Estimates, from a fitted model

A: Na₂CdCuP₂O₈ has an ML-estimated formation enthalpy of -2.36 eV/at..

A: Hg₃Tm₅ has an ML-estimated formation enthalpy of -0.47 eV/at..

A: P-6 CsYbF4 has an ML-estimated formation enthalpy of -3.83 eV/at..

A: Cu₂C has an ML-estimated formation enthalpy of 0.48 eV/at..

A: ordered CoBr₁.₅Cl₀.₅ has an ML-estimated formation enthalpy of -0.88 eV/at..